Wherever a method is named below, the value is a machine-learned estimate of what it would give, not a calculation or measurement. Some random noise has been added.

Modelling the defect in Ge made by adding one C atom in an interstitial position to the vacancy-dopant cluster In3V (remark: all defects neutral) with ML-HSE06, one finds that the binding energy of the added interstitial is 3.7 eV.
This section concerns a substitutional As atom placed at the Al2Mg2O5-on-Si(001) interface (remark: an idealized interface; a learned potential made the glass), whose segregation energy (minimum dopant energy over interface sites minus its energy within the semiconductor) in ML-r2SCAN is -0.29 eV.
We report the ML-HSE06 incremental interstitial binding energy for interstitial Ag attached to the NV cluster in Si (remark: all defects neutral) as 4.44 eV.
With the ML-HSE06 functional, the binding energy (positive if they attract) (between neutral defects) for the (Cr_Hf + V_Hf) complex in ferroelectric orthorhombic HfO2 works out to 2.2 eV.
According to ML-HSE06, the binding energy of the complex (positive = bound) for neutral pair from neutral constituents for P_Zn-Fᵢ in zinc-blende ZnSe (No. 216) equals 2.7 eV.
The short answer is that the ML-r2SCAN interface segregation energy (referenced to the dopant inside the semiconductor, negative if the best interface site attracts it) for W at an interstitial site at the plane of contact between Ir2Si and SiGe(110) (remark: an idealized interface) is about -2.6 eV.
In the case of an overlayer of Ta(110) on ZrO2(101) (tetragonal zirconia type) with Zr at a coverage of 0.22 ML at the buried interface (remark: not checked against measurements), the relaxed work of separation from ML-r2SCAN is 0.9 J/m².
Note on Ag$_{\mathrm{Sc}}$–Cu$_{\mathrm{i}}$ in cubic Sc$_2$O$_3$ (Ia$\bar{3}$): pairing energy (neutral defects, energy released on pairing) with ML-HSE06 is about 5.5 eV.
Based on ML-HSE06, the binding energy of the complex (neutral defects, isolated defects minus complex) for the H_Ge–Ta_Si center in zinc blende SiGe (F4̄3m, chemically ordered alloy) is estimated at about 2.9 eV.
For an aluminum–iron defect pair (Alᵢ–Feᵢ) in zinc-blende SiGe (ordered alloy phase), the pair binding energy for neutral pair from neutral constituents (positive if bound) expected from ML-HSE06 is 1.4 eV.
